HoBiP2O8 (space group P2/m, No. 10) by ML-r²SCAN -> ε(0) 17
SrCrB4O10 (space group P4/ncc, No. 130) by ML-r2SCAN+U and HSE06 -> ε(0) 6.4
SrPdTeSe6 (space group P-31c) by ML-r²SCAN -> ε(0) 19
Gd2HgS4 (space group I-42d, No. 122) by ML-r2SCAN and PBEsol+U -> ε(0) 29
Gd3AlO6 (space group P-4, No. 81) by ML-r²SCAN -> ε(0) 15
BeTa2O6 (space group Pbcn, No. 60) by ML-r2SCAN+U and HSE06 -> ε(0) 33
CuGeF6 (space group P-1, No. 2) by ML-r2SCAN and HSE06 -> ε(0) 5.4
Hg8RuS3O16 (space group P2/c, No. 13) by ML-r2SCAN0 -> ε(0) 10
La14V3Zn12FeO42 (space group P-1, No. 2) by ML-PBE0 -> ε(0) 35
AlCu3(OH)6Br3 (space group P-3m1, No. 164) by ML-r2SCAN and HSE06 -> ε(0) 8
Cs3BaNa9Sr3O12 (space group P1, No. 1) by ML-r²SCAN -> ε(0) 13
Bi2GeTe4 (space group R-3m, No. 166) by ML-r2SCAN+rVV10 -> ε(0) 189
Sr2HfO4 (space group Pbam, No. 55) by ML-r²SCAN -> ε(0) 18
Sr2Pb3SnSe6 (space group C2/m, No. 12) by ML-r2SCAN and r2SCAN+rVV10 -> ε(0) 82
BiCr2VO6 (space group R3, No. 146) by ML-r2SCAN+U and HSE06 -> ε(0) 22
TmBiO3 (space group R3c) by ML-r²SCAN -> ε(0) 25